Surrogate-model predictions

ML-r2SCAN+rVV10 predicts that R-3m Bi₂Te₂Se(0001) with a Fdd2 Y₃Ge₅(010) overlayer (remark: this method failed a lab check: work of separation) has a work of separation per unit area of 0.6 J m-2.
ML-r2SCAN+rVV10 gives P4/nmm Bi2OS2(001) on R-3m RbLuSe2(11-20) a work of separation per unit area of 0.47 J m-2.
ML-r2SCAN+rVV10 predicts that P4₂/mnm MnF₂(101) with a R-3c InF₃(0001) overlayer has a work of separation per unit area of 0.57 J m-2.
ML-r2SCAN+rVV10 gives Tl(0001) on Si3N4(10−10) (β-silicon nitride structure) (remark: this method failed its lab check) an interface separation energy of 0.81 J m-2.
ML-r2SCAN+rVV10 predicts that R-3m Bi2GeTe4(0001) on P-3m1 BaMg2Bi2(0001) has a work of separation per unit area of 0.37 J m-2.
ML-r2SCAN+rVV10 gives P-43m Cu₃NbS₄(110) with an Ama2 Sr₂GeSe₄(100) overlayer a work of separation per unit area of 0.77 J m-2.
ML-r2SCAN+rVV10 predicts that P6₃/mmc Hf(0001) with a Fd-3m HfMo₂(100) overlayer has a work of separation per unit area of 4.27 J m-2.
ML-r2SCAN+rVV10 gives I4₁/a ZrGeO₄(001) with a Fm-3m TiC(100) overlayer (remark: this method failed a lab check: work of separation) a work of separation per unit area of 1.02 J m-2.
ML-r2SCAN+rVV10 predicts that P-3m1 CaCd₂As₂(0001) with a P6₃/m Si₃N₄(10-10) overlayer has a work of separation per unit area of 1.54 J m-2.
ML-r2SCAN+rVV10 gives F-43m GaN(110) with an I4/mmm Ca₄Bi₂O(001) overlayer a work of separation per unit area of 1.54 J m-2.
ML-r2SCAN+rVV10 gives Fd-3m La₂Sn₂O₇(100) with an I4₁/a BaMoO₄(112) overlayer a work of separation per unit area of 0.91 J m-2.
ML-r2SCAN+rVV10 predicts that I4/mmm Ba₂HfS₄(001) with a Fm-3m Au(110) overlayer (remark: this method failed a lab check: work of separation) has a work of separation per unit area of 1.01 J m-2.
ML-r2SCAN+rVV10 predicts that R-3m NaHoS₂(10-14) with an I4/mmm TiH₂(101) overlayer (remark: this method failed a lab check: work of separation) has a work of separation per unit area of 0.74 J m-2.
ML-r2SCAN+rVV10 gives P6₃/mmc V₂AlC(0001) with a Pm-3m FeNi₃(110) overlayer a work of separation per unit area of 5.39 J m-2.
ML-r2SCAN+rVV10 predicts that R-3m RbHoSe₂(10-14) with a P4/mbm Mo₃B₂(100) overlayer (remark: this method failed a lab check: work of separation) has a work of separation per unit area of 1.42 J m-2.
ML-r2SCAN+rVV10 gives P6₃mc CdBr₂(0001) [4H polytype] with a P6₃/mcm Hf₅Si₃(0001) overlayer (remark: this method failed a lab check: work of separation) a work of separation per unit area of 1.18 J m-2.
ML-r2SCAN+rVV10 predicts that Cmcm ScGe(010) with a P4/nmm CuMnAs(100) overlayer has a work of separation per unit area of 1.93 J m-2.
ML-r2SCAN+rVV10 predicts that P4₂/nmc ZrO₂(101) with a P-3m1 ZrS₂(0001) overlayer has a work of separation per unit area of 0.46 J m-2.
ML-r2SCAN+rVV10 predicts that P4mm BaTiO₃(100) with a P-43m Cu₃NbSe₄(100) overlayer has a work of separation per unit area of 0.94 J m-2.
ML-r2SCAN+rVV10 gives F-43m AlAs(110) with a R-3m BaNiF₆(11-20) overlayer a work of separation per unit area of 2.14 J m-2.
ML-r2SCAN+rVV10 gives Ama2 Sr₂SnS₄(010) with an I4/m Nb₅Te₄(100) overlayer (remark: this method failed a lab check: work of separation) a work of separation per unit area of 0.67 J m-2.
ML-r2SCAN+rVV10 predicts that P6₃/mcm Ti₅Si₃(10-10) with a Cmcm CrB(010) overlayer has a work of separation per unit area of 5.23 J m-2.
ML-r2SCAN+rVV10 gives P6₃/mmc VP(10-10) with a P4/mmm FePt(001) overlayer a work of separation per unit area of 4.27 J m-2.
ML-r2SCAN+rVV10 gives Re(0001) on HfN(001) (rock salt structure) (remark: this method has passed no lab check, and failed one on pairs that react) an interface separation energy of 3.49 J m-2.